Machine-learning estimates for materials that may not exist (not calculations).

With ML-HSE06, we obtain for NbZn$_{16}$As$_3$P$_7$N$_{21}$ (space group P$\bar{1}$) an estimated least direct gap of 2.45 eV.
With ML-HSE06, we obtain for Co$_2$Mn$_3$O$_8$ (space group Pmn2$_1$) an estimated least direct gap of 2.59 eV.